ML estimates.

Ba(110) on PbO(001) (litharge structure) was studied in ML-r²SCAN+rVV10 (remark: this method failed a lab check), where its separation work equals 0.46 J m⁻².
Within ML-r²SCAN+rVV10, Hf(0001) on BaO-ended BaZrO3(001) (cubic perovskite structure) (remark: this method failed a lab check) is found to have a separation work of 1.23 J m⁻².
Within ML-r²SCAN+rVV10, the PbWO₄(101) (scheelite type)/CuPd(110) interface (remark: this method failed a lab check) is found to have a separation work of 0.79 J m⁻².
the V₂C(111) (ζ-Fe2N type)/Li(110) interface was studied in ML-r²SCAN+rVV10 (remark: this method failed a lab check), where its separation work equals 2.13 J m⁻².
the Nb₂C(011̄1) (anti-CdI2 type)/Sn(100) interface was studied in ML-r²SCAN+rVV10 (remark: this method failed a lab check), where its separation work equals 2.36 J m⁻².
the HfSi(111) (FeB type)/Os(0001) interface was studied in ML-r²SCAN+rVV10 (remark: this method failed a lab check), where its separation work equals 4.46 J m⁻².
the Ti₂N(101) (anti-rutile type)/CuPd(110) interface was studied in ML-r²SCAN+rVV10 (remark: this method failed a lab check), where its separation work equals 3.43 J m⁻².
the MoB₂(011̄2) (rhombohedral MoB₂ type)/Re(0001) interface was studied in ML-r²SCAN+rVV10 (remark: this method failed a lab check), where its separation work equals 4.33 J m⁻².